Machine-learning estimates, not calculations

film of Fm-3m Pd(111) on P21/c Ca3WO6(10-1) by ML-predicted r2SCAN+rVV10 (remark: this method failed a lab check: work of separation) => work of separation 1.4 J/m2
film of F-43m ScNiBi(100) on F-43m InP(110) by ML-predicted r2SCAN+rVV10 => work of separation 1.41 J/m2
I4/mcm Pt3Ge(101) on R3m Sb2TeSe2(0001) by ML-predicted r2SCAN+rVV10 (remark: this method failed a lab check: work of separation) => work of separation 0.93 J/m2
film of Pn-3m SiC2N4(100) on P4/nmm BaHBr(001) by ML-predicted r2SCAN+rVV10 => work of separation 0.49 J/m2